Estimates for ideal, clean interfaces

{"compound": "tetragonal Hf2Ge (112)/hexagonal Mg (0001) interface", "method": "ML-r2SCAN+rVV10", "work of separation per unit area [J/m2]": 2.23}
{"compound": "bcc Cs (110)/trigonal Ti3O (0001) interface", "method": "ML-r2SCAN+rVV10", "work of separation per unit area [J/m2]": 0.92}
{"compound": "I4/mcm Ta2B(001) on Im-3m Na(100)", "method": "ML-r2SCAN+rVV10", "work of separation per unit area [J/m2]": 1.33}
{"compound": "MgCu2-type YPt2 (111)/hexagonal Ru (0001) interface", "method": "ML-r2SCAN+rVV10", "work of separation per unit area [J/m2]": 4.13}
{"compound": "tetragonal TiAl (101)/rhombohedral B (01-12) interface", "method": "ML-r2SCAN+rVV10", "remark": "this method failed a lab check: work of separation", "work of separation per unit area [J/m2]": 3.94}
{"compound": "P21/c MoO2(10-1) on Pm-3m LiTl(110)", "method": "ML-r2SCAN+rVV10", "work of separation per unit area [J/m2]": 1.53}
{"compound": "orthorhombic FeP2 (010)/rhombohedral SbI3 (0001) interface", "method": "ML-r2SCAN+rVV10", "work of separation per unit area [J/m2]": 0.27}
{"compound": "hexagonal CrSi2 (10-10)/tetragonal BaTiO3 (210) interface", "method": "ML-r2SCAN+rVV10", "work of separation per unit area [J/m2]": 1.98}
{"compound": "Fd-3m LaRh2(110) on R-3c LaAlO3(11-20)", "method": "ML-r2SCAN+rVV10", "remark": "this method failed a lab check: work of separation", "work of separation per unit area [J/m2]": 1.77}
{"compound": "Pm-3m RuAl(110) on Pm-3m PaIr3(100)", "method": "ML-r2SCAN+rVV10", "work of separation per unit area [J/m2]": 4.84}
{"compound": "body-centered cubic K (100)/stannite-type Ag2ZnSnS4 (001) interface", "method": "ML-r2SCAN+rVV10", "remark": "this method failed a lab check: work of separation", "work of separation per unit area [J/m2]": 0.81}
{"compound": "Al (111)/Sr2TiO4 (001) stack", "method": "ML-r2SCAN+rVV10", "remark": "this method failed a lab check: a work of adhesion's change between two substrates", "interface separation energy [J/m2]": 1.07}
{"compound": "Fm-3m TaN(100) on Fd-3m ZnRh2O4(100)", "method": "ML-r2SCAN+rVV10", "remark": "this method failed a lab check: work of separation", "work of separation per unit area [J/m2]": 3.24}
{"compound": "CaCu5-type ThIr5 (10-10)/t-HfO2 (100) interface", "method": "ML-r2SCAN+rVV10", "remark": "this method failed a lab check: work of separation", "work of separation per unit area [J/m2]": 2.32}
{"compound": "Pm-3m Ti3AlN(100) on Fm-3m Ac(111)", "method": "ML-r2SCAN+rVV10", "work of separation per unit area [J/m2]": 1.99}
{"compound": "Fm-3m Au(111) on Fm-3m NbN(100)", "method": "ML-r2SCAN+rVV10", "work of separation per unit area [J/m2]": 1.88}